| Crystal | Space group | Functional | Bulk modulus [GPa] |
|---|---|---|---|
| BeORu | P4/nmm, #129 | ML-r2SCAN | 220 |
| SmV3Cr8B18 | Cm | ML-PBEsol | 284 |